Compound  Theory  Remark  Formation energy per atom [eV/atom]
amorphous SiO2-ZnO-GeO2 (35 mol% ZnO and 11 mol% GeO2, balance SiO2)  ML-r²SCAN+rVV10  a learned potential made the glass  -2.43
amorphous SnO2-WO3-ZnO (29 mol% WO3 and 11 mol% ZnO, balance SnO2)  ML-r²SCAN+rVV10  a learned potential made the glass  -1.89
amorphous Hf64La20Zn16 oxide  ML-r²SCAN+rVV10  a learned potential made the glass  -3.51
amorphous In45Si39Y16 oxynitride with 24% N  ML-r²SCAN+rVV10  a learned potential made the glass  -2.20
amorphous Hf69Mg19Zr12 oxide  ML-r²SCAN+rVV10  a learned potential made the glass  -3.62
amorphous Al61La20Hf19 oxide  ML-r²SCAN+rVV10  a learned potential made the glass  -3.46
amorphous Te52Sb21S18Ge9  ML-r²SCAN+rVV10  a learned potential made the glass  -0.04
amorphous Si0.57B0.29Mg0.14OxNy (N/(N+O) = 0.26)  ML-r²SCAN+rVV10  a learned potential made the glass  -2.31
amorphous Y2O3-TiO2 (26.1 mol% TiO2, balance Y2O3)  ML-r²SCAN+rVV10  a learned potential made the glass  -3.77
amorphous Al0.65Si0.17Sc0.12Hf0.06OxNy (N/(N+O) = 0.31)  ML-r²SCAN+rVV10  a learned potential made the glass  -2.64
amorphous Si84Ni14Ba2 oxide  ML-r²SCAN+rVV10  a learned potential made the glass  -2.88
amorphous Y0.55Si0.3B0.15OxNy (N/(N+O) = 0.5)  ML-r²SCAN+rVV10  a learned potential made the glass  -2.46
amorphous W52Se48 oxide  ML-r²SCAN+rVV10  a learned potential made the glass  -1.76
amorphous Li47As38Sb15  ML-r²SCAN+rVV10  a learned potential made the glass  -0.42
amorphous Ge37S34Se29  ML-r²SCAN+rVV10  a learned potential made the glass  -0.23
amorphous Fe55Co25P16Si4  ML-DFT-r2SCAN  a learned potential made the glass  -0.11
amorphous Ta85In8Ti7 oxide  ML-r²SCAN+rVV10  a learned potential made the glass  -2.98
amorphous B2O3-SiO2-Al2O3 (34 mol% B2O3 and 4.9 mol% Al2O3, balance SiO2)  ML-r²SCAN+rVV10  a learned potential made the glass  -2.77
amorphous Si49H48Al3 oxynitride with 44% N  ML-r²SCAN+rVV10  a learned potential made the glass  -1.76
amorphous Se66Ga34  ML-r²SCAN+rVV10  a learned potential made the glass  -0.49
amorphous S75Ge14Sb11  ML-r²SCAN+rVV10  a learned potential made the glass  -0.13
amorphous Al39Zr28Hf22Bi11 oxide  ML-r²SCAN+rVV10  a learned potential made the glass  -3.29
amorphous Zr0.83Ti0.17OxNy (N/(N+O) = 0.39)  ML-r²SCAN+rVV10  a learned potential made the glass  -2.81
amorphous GeO2/La2O3-doped TiO2 (14.1 mol% GeO2 and 8.7 mol% La2O3)  ML-r²SCAN+rVV10  a learned potential made the glass  -3.20
amorphous Fe57P31La12  ML-DFT-r2SCAN  a learned potential made the glass  -0.41
amorphous Co59P34C7  ML-DFT-r2SCAN  a learned potential made the glass  -0.17
amorphous As65Se20In9Ge6  ML-r²SCAN+rVV10  a learned potential made the glass  -0.04
amorphous Se57Sb34Ag9  ML-r²SCAN+rVV10  a learned potential made the glass  -0.15
amorphous Fe51B27Cr22  ML-DFT-r2SCAN  a learned potential made the glass  0.07
amorphous ZnO-SnO2-HfO2-In2O3 (19.4 mol% SnO2, 19.4 mol% HfO2 and 7.5 mol% In2O3, balance ZnO)  ML-r²SCAN+rVV10  a learned potential made the glass  -2.11
amorphous GeO2-P2O5-ZrO2 (27.7 mol% ZrO2 and 15.6 mol% P2O5, balance GeO2)  ML-r²SCAN+rVV10  a learned potential made the glass  -2.36
amorphous Si0.86N0.14 (2.512 g/cm3)  ML-r²SCAN+rVV10  a learned potential made the glass  0.01